Estimated by a model fitted to DFT

Within estimated HSE06, the 1NN complex of an interstitial Co atom with a single Sb atom replacing C in 4H-SiC (P63mc) (remark: shallow levels aren't counted) is found to have a transition level for +1/0 relative to the VBM of 2.43 eV.

Na substituting for Al immediately neighbouring a single Mg atom replacing Al in θ-Al2O3 was studied in estimated HSE06 (remark: shallow levels aren't counted), where its ε(+2/+1) − E_V equals 0.04 eV.